# Values estimated by a neural network for possibly hypothetical materials (not calculations)

When a neutral Se vacancy in YGe6Se8 (space group R-3) (Se-rich) is calculated with ML-r²SCAN, the change in total magnetization is -0.02 μB.